Estimated by a model fitted to DFT

* face-centered cubic Au(111)/antifluorite K₂Te(111): ML-estimated r2SCAN+rVV10 (remark: this method failed a lab check: work of separation) separation work 0.51 J/m^2